{"compound": "AgPS5Ti", "space_group": "P-1", "method": "ML-DFT-r2SCAN", "r2SCAN gap without SOC [eV]": 1.0}
{"compound": "Cl2F5Hg2K3", "space_group": "I4/mmm", "method": "ML-DFT-r2SCAN", "r2SCAN gap without SOC [eV]": 2.0}
{"compound": "Ge2Te3", "space_group": "P-3", "method": "ML-DFT-r2SCAN", "r2SCAN gap without SOC [eV]": 0.8}
{"compound": "AlCu2GaO4", "space_group": "I422", "method": "ML-DFT-r2SCAN", "r2SCAN gap without SOC [eV]": 1.3}
{"compound": "Cs2FrI3", "space_group": "P-3m1", "method": "ML-DFT-r2SCAN", "r2SCAN gap without SOC [eV]": 4.4}
{"compound": "Pb(SSiN)F", "space_group": "Pnma", "method": "ML-DFT-r2SCAN", "r2SCAN gap without SOC [eV]": 2.7}
{"compound": "Cl5Rb2SeTa", "space_group": "I4mm", "method": "ML-DFT-r2SCAN", "r2SCAN gap without SOC [eV]": 2.1}
{"compound": "CsF5InLi", "space_group": "C2/c", "method": "ML-DFT-r2SCAN", "r2SCAN gap without SOC [eV]": 5.9}
{"compound": "Br4KLiTl2", "space_group": "P2/m", "method": "ML-DFT-r2SCAN", "r2SCAN gap without SOC [eV]": 3.1}
{"compound": "Ca5F2HfN4", "space_group": "Amm2", "method": "ML-DFT-r2SCAN", "r2SCAN gap without SOC [eV]": 2.1}
{"compound": "C8H20S2Tm2", "space_group": "P-1", "method": "ML-DFT-r2SCAN", "remark": "4f levels left out", "r2SCAN gap without SOC [eV]": 4.1}
{"compound": "As4CaSi2Sr", "space_group": "I-4", "method": "ML-DFT-r2SCAN", "r2SCAN gap without SOC [eV]": 1.1}
{"compound": "Li2TaPI2Br2O16", "space_group": "P-1", "method": "ML-DFT-r2SCAN", "r2SCAN gap without SOC [eV]": 3.4}
{"compound": "Hg2MgSe4Zn", "space_group": "I-4", "method": "ML-DFT-r2SCAN", "r2SCAN gap without SOC [eV]": 0.8}
{"compound": "AuCa6Cl2N3", "space_group": "P-3m1", "method": "ML-DFT-r2SCAN", "r2SCAN gap without SOC [eV]": 1.4}
{"compound": "Cl12HfK4Zr", "space_group": "Amm2", "method": "ML-DFT-r2SCAN", "r2SCAN gap without SOC [eV]": 3.8}
{"compound": "Ga2MgO9TeTi", "space_group": "P-31c", "method": "ML-DFT-r2SCAN", "r2SCAN gap without SOC [eV]": 3.1}
{"compound": "As7Ga8Sb", "space_group": "Pmm2", "method": "ML-DFT-r2SCAN", "r2SCAN gap without SOC [eV]": 0.6}
{"compound": "BaCaCuO6Se", "space_group": "Pnma", "method": "ML-DFT-r2SCAN", "r2SCAN gap without SOC [eV]": 1.2}
{"compound": "At4LiSb", "space_group": "C2/m", "method": "ML-DFT-r2SCAN", "r2SCAN gap without SOC [eV]": 1.1}
{"compound": "Ca6O8Sn", "space_group": "P2", "method": "ML-DFT-r2SCAN", "r2SCAN gap without SOC [eV]": 3.9}
{"compound": "Fr3K3O5Ru", "space_group": "P42/mnm", "method": "ML-DFT-r2SCAN", "r2SCAN gap without SOC [eV]": 0.6}
{"compound": "KV2In3AsO13", "space_group": "Cm", "method": "ML-DFT-r2SCAN", "r2SCAN gap without SOC [eV]": 1.3}
{"compound": "AlBaScSe4", "space_group": "P21/m", "method": "ML-DFT-r2SCAN", "r2SCAN gap without SOC [eV]": 1.4}